Estimated by a model fitted to DFT

I4/mmm Bi2O2Te(101) on P63mc AlN(10-10) / ML-r2SCAN+rVV10 / work per unit area to separate the interface into two free surfaces 1.2 J/m^2
P-43m Cu3NbS4(100) on P63mc GaN(11-20) / ML-r2SCAN+rVV10 / work per unit area to separate the interface into two free surfaces 1.17 J/m^2
Pcca BiGaO3(001) on Pmc21 InGaN2(010) [wurtzite (10-10)] / ML-r2SCAN+rVV10 / work per unit area to separate the interface into two free surfaces 1.6 J/m^2
Cmcm Pd3S(001) on Pm-3n Cr3Si(110) / ML-r2SCAN+rVV10 / work per unit area to separate the interface into two free surfaces 4.4 J/m^2